Task: estimate the ML-r²SCAN on a learned potential's paths result for Zn vacancy (V<sub>Zn</sub>) diffusion in Zn<sub>4</sub>Al<sub>6</sub>O<sub>13</sub> (space group I-43m) (ion charge: 2, path: the easiest).
Answer: migration barrier 1.27 eV

Q: What does ML-HSE06 + SOC give for Si/Si0.78125Ge0.15625Sn0.0625 on Si0.75Ge0.25(110) (remark: this method failed a lab check)?
A: The conduction band lineup (Si<sub>0.78125</sub>Ge<sub>0.15625</sub>Sn<sub>0.0625</sub> measured from Si) is 0.05 eV.